Machine-learning estimates, not calculations

## Fm-3m ScS(100) on Pm-3m ScF3(100)
ML-predicted r2SCAN+rVV10 results
remark: this method failed a lab check: work of separation
W_sep: 0.5 J/m2

## Fm-3m RbCl(100) on P4mm BaTiO3(100)
ML-predicted r2SCAN+rVV10 results
W_sep: 0.4 J/m2

## Fm-3m ScSb (100)/Cmcm DyCl3 (001) junction
ML-predicted r2SCAN+rVV10 results
remark: this method failed a lab check: work of separation
W_sep: 0.3 J/m2

## P6222 NbSi2 (10-10)/P-421m BaS3 (001) junction
ML-predicted r2SCAN+rVV10 results
remark: this method failed a lab check: work of separation
W_sep: 2.4 J/m2